Au1 Li2 Sb1 in Amm2 by ML-r²SCAN -> resistivity–mean free path product (ρλ) 31.6 ×10⁻¹⁶ Ω m²
Mg1 Sn1 Tb1 (10-10) in P63/mmc by ML-r²SCAN -> mean of the two principal surface stresses (tension positive) 1.31 N/m
La5ScMg4 in P4/mmm by ML-r²SCAN -> wavelength of the reflectance dip 516 nm
Ag3 Ga1 Mn3 Ni1 in P1 by ML-r²SCAN -> Re(ε) at 633 nm -3.8